Estimates from a network trained on simulations.

Li7CN2 [P3m1, No. 156] / ML-DFT (r2SCAN) / highest plasma frequency 3.42 eV